# A fitted model's guesses (not calculations)

MnZr₃S₈ [R3̄m] by ML-r2SCAN+rVV10 → atomic volume 22.3 Å³/atom
NiSn₃ [P4/nmm] by ML-r²SCAN → energy change from FM to the most stable non-FM ordering -1 meV per magnetic atom
Tl₄Sn₃O₁₂(101̄) [P1̄], from the bulk band edges by ML-r²SCAN → conduction band minimum below the vacuum level 6.33 eV
Na₃InV₂O₈ [C2/m] by ML-r²SCAN → m*_DOS,h 4.8 m₀
DyMg₃Zn₂ [C2/m] by ML-r²SCAN → ε″ (interband, 1.25 eV) 29.1
RbFeNpO₆ [P312] by ML-r2SCAN+U → in-plane electron effective mass m*_ab 15.7 m₀
Si₆Sb₃AsPt₂ [P2₁] by ML-r²SCAN → hole-polaron mass m_pol 0.264 m₀
YTaIr₂Sb₂ [Pmn2₁] by ML-r2SCAN+SOC → conduction-band spin splitting Δ_c 44.7 meV